Estimates for ideal, clean interfaces

1. monoclinic TaSe₃(101̄)/orthorhombic Pt₂Ge₃(100) junction: ML-predicted r2SCAN+rVV10 W_sep 1.11 J/m^2
2. hexagonal MgTe(112̄0)/cubic GaP(110) junction: ML-predicted r2SCAN+rVV10 W_sep 0.45 J/m^2
3. monoclinic Co₂Al₉(001)/tetragonal InGaAs₂(100) [zincblende (110)] junction: ML-predicted r2SCAN+rVV10 (remark: this method failed a lab check: work of separation) W_sep 1.48 J/m^2
4. β-Ta₂N(101̄0)/γ-Ni(111) junction: ML-predicted r2SCAN+rVV10 W_sep 4.08 J/m^2
5. cubic SrHg(100)/orthorhombic BaPd(010) junction: ML-predicted r2SCAN+rVV10 W_sep 1.07 J/m^2
6. tetragonal TiAl(101)/CaCu5-type YCo₅(0001) junction: ML-predicted r2SCAN+rVV10 W_sep 4.86 J/m^2
7. cubic Ta₃Al₂C(100)/cubic RuGe(100) junction: ML-predicted r2SCAN+rVV10 (remark: this method failed a lab check: work of separation) W_sep 4.16 J/m^2
8. P-3m1 La2O3(0001) on R-3m RbDyS2(0001): ML-predicted r2SCAN+rVV10 W_sep 0.21 J/m^2
9. R-3m Y2C(0001) on Pnma ZrPtGe(101): ML-predicted r2SCAN+rVV10 W_sep 2.96 J/m^2
10. cubic ScAl₃(110)/rhombohedral Ba₂NF(011̄2) junction: ML-predicted r2SCAN+rVV10 (remark: this method failed a lab check: work of separation) W_sep 0.51 J/m^2
11. Im-3m V(110) on Pnma Sr3SiO(100): ML-predicted r2SCAN+rVV10 (remark: this method failed a lab check: work of separation) W_sep 1.51 J/m^2
12. monoclinic Nb₂Se(100)/cubic HfC(100) junction: ML-predicted r2SCAN+rVV10 W_sep 2.15 J/m^2
13. face-centered cubic Au(100)/zinc-blende AgI(100) junction: ML-predicted r2SCAN+rVV10 (remark: this method failed a lab check: work of separation) W_sep 0.86 J/m^2
14. orthorhombic PtSi(011)/hexagonal WN(101̄0) junction: ML-predicted r2SCAN+rVV10 W_sep 1.5 J/m^2
15. monoclinic AlNbO₄(201̄)/cubic Ar(100) junction: ML-predicted r2SCAN+rVV10 W_sep 0.16 J/m^2
16. ζ-Fe2N-type V₂C(111)/cubic InAs(110) junction: ML-predicted r2SCAN+rVV10 (remark: this method failed a lab check: work of separation) W_sep 2.51 J/m^2
17. Pm-3m ScPt3(100) on P-3m1 Sc2C(0001): ML-predicted r2SCAN+rVV10 W_sep 4.8 J/m^2
18. tetragonal TiAl(110)/rhombohedral Ba₂NF(101̄4) junction: ML-predicted r2SCAN+rVV10 (remark: this method failed a lab check: work of separation) W_sep 1.76 J/m^2
19. tetragonal YSi₂(001)/body-centered cubic Ta(110) junction: ML-predicted r2SCAN+rVV10 W_sep 4.41 J/m^2
20. hexagonal Mg(101̄0)/orthorhombic SiS₂(100) junction: ML-predicted r2SCAN+rVV10 (remark: this method failed a lab check: work of separation) W_sep 0.19 J/m^2
21. orthorhombic LaRh(010)/tetragonal Pt₃Ge(112) junction: ML-predicted r2SCAN+rVV10 W_sep 2.92 J/m^2
22. cubic ZrRh₃(100)/B1 KF(100) junction: ML-predicted r2SCAN+rVV10 (remark: this method failed a lab check: work of separation) W_sep 0.94 J/m^2
23. I41/amd ScPO4(110) on C2/c Ta2O5(100): ML-predicted r2SCAN+rVV10 W_sep 1.66 J/m^2
24. polar orthorhombic ZrO₂(100)/orthorhombic NdBO₃(101) junction: ML-predicted r2SCAN+rVV10 W_sep 1.66 J/m^2